Properties predicted by machine learning for known or invented materials (not simulated directly)

ML-r2SCAN run on ScNb₃C₃ [Pm3̄m], (310) surface plane finished: electron work function = 3.41 eV
ML-r2SCAN run on YMnZr₂N₄ [R3m], (112̄0) surface plane finished: electron work function = 2.90 eV
ML-r2SCAN run on PtMg5Cu3 [Cmcm], (130) surface finished: electron work function = 3.76 eV
ML-r2SCAN run on Hf₆SiO₂ [C2/c], (112̄) surface plane finished: electron work function = 3.76 eV